Output of a DFT surrogate for materials that may not exist (not first-principles results):

rhombohedral NaSr$_6$Li$_2$H$_9$S$_{18}$ (R3, #146) by ML-r²SCAN+rVV10 => m$_e$* 1.51 mₑ